At the ML-HSE06 + SOC level, In0.75Ga0.25As/InAs0.4375P0.5625 on InP(001) (remark: this method failed a lab check) shows a conduction-band offset (second layer minus the first layer) of 0.2 eV. At the ML-HSE06 + SOC level, the AlSb/AlSb$_{0.375}$As$_{0.625}$ heterojunction, (001) orientation, at the in-plane lattice constant of InP (remark: this method failed a lab check) shows a conduction-band offset (second layer minus the first layer) of -0.1 eV. At the ML-HSE06 + SOC level, the Ga$_{0.125}$Al$_{0.875}$Sb/AlSb$_{0.6875}$As$_{0.3125}$ heterojunction, (001) orientation, at the in-plane lattice constant of GaSb (remark: this method failed a lab check) shows a conduction-band offset (second layer minus the first layer) of -0.2 eV. At the ML-HSE06 + SOC level, the In$_{0.25}$Al$_{0.0625}$Ga$_{0.6875}$Sb/Al$_{0.75}$In$_{0.25}$As heterojunction, (001) orientation, at the in-plane lattice constant of InAs (remark: this method failed a lab check) shows a conduction-band offset (second layer minus the first layer) of 0.0 eV. At the ML-HSE06 + SOC level, the ZnTe$_{0.4375}$S$_{0.5625}$/GaSb$_{0.9375}$As$_{0.0625}$ heterojunction, (110) orientation, at the in-plane lattice constant of GaSb (remark: this method failed a lab check) shows a conduction-band offset (second layer minus the first layer) of 0.2 eV. According to ML-HSE06 + SOC, the AlP/Al$_{0.0625}$Ga$_{0.9375}$As$_{0.25}$P$_{0.75}$ heterojunction, (001) orientation, at the in-plane lattice constant of GaAs (remark: this method failed a lab check) has a conduction-band offset (second layer minus the first layer) of 0.5 eV. According to ML-HSE06 + SOC, the InSb$_{0.0625}$As$_{0.9375}$/Al$_{0.8125}$Ga$_{0.1875}$As$_{0.5625}$P$_{0.4375}$ heterojunction, (001) orientation, at the in-plane lattice constant of GaSb (remark: this method failed a lab check) has a conduction-band offset (second layer minus the first layer) of 0.6 eV. At the ML-HSE06 + SOC level, the Sn$_{0.125}$Ge$_{0.875}$/Sn$_{0.03125}$Ge$_{0.96875}$ heterojunction, (001) orientation, at the in-plane lattice constant of Si$_{0.75}$Ge$_{0.25}$ (remark: this method failed a lab check) shows a conduction-band offset (second layer minus the first layer) of 0.1 eV. According to ML-HSE06 + SOC, the Ga$_{0.25}$In$_{0.75}$As/Zn$_{0.3125}$Cd$_{0.25}$Mg$_{0.4375}$Se heterojunction, (110) orientation, at the in-plane lattice constant of AlSb (remark: this method failed a lab check) has a conduction-band offset (second layer minus the first layer) of 0.8 eV. According to ML-HSE06 + SOC, the Hg$_{0.4375}$Cd$_{0.25}$Mg$_{0.3125}$Te/Zn$_{0.1875}$Mg$_{0.8125}$Se$_{0.125}$Te$_{0.875}$ heterojunction, (110) orientation, at the in-plane lattice constant of CdTe (remark: this method failed a lab check) has a conduction-band offset (second layer minus the first layer) of 0.9 eV. At the ML-HSE06 + SOC level, the ZnS/GaP$_{0.6875}$As$_{0.3125}$ heterojunction, (001) orientation, at the in-plane lattice constant of GaAs (remark: this method failed a lab check) shows a conduction-band offset (second layer minus the first layer) of 0.0 eV. According to ML-HSE06 + SOC, the Al$_{0.5}$In$_{0.5}$P/ZnSe$_{0.75}$S$_{0.25}$ heterojunction, (001) orientation, at the in-plane lattice constant of AlP (remark: this method failed a lab check) has a conduction-band offset (second layer minus the first layer) of 0.2 eV. According to ML-HSE06 + SOC, In0.25Ga0.75As0.8125P0.1875/In0.375Al0.625As0.5P0.5 on GaAs0.9375P0.0625(001) (remark: this method failed a lab check) has a conduction-band offset (second layer minus the first layer) of 0.3 eV. At the ML-HSE06 + SOC level, the In$_{0.4375}$Ga$_{0.5625}$As$_{0.9375}$Sb$_{0.0625}$/Ga$_{0.375}$Al$_{0.625}$As heterojunction, (001) orientation, at the in-plane lattice constant of GaAs (remark: this method failed a lab check) shows a conduction-band offset (second layer minus the first layer) of 0.7 eV. According to ML-HSE06 + SOC, the Ge/AlP$_{0.6875}$As$_{0.3125}$ heterojunction, (001) orientation, at the in-plane lattice constant of AlP (remark: this method failed a lab check) has a conduction-band offset (second layer minus the first layer) of -0.4 eV. At the ML-HSE06 + SOC level, Cd0.5Mg0.5S0.9375Se0.0625/Al0.375Ga0.625As on GaAs(001) (remark: this method failed a lab check) shows a conduction-band offset (second layer minus the first layer) of 0.5 eV.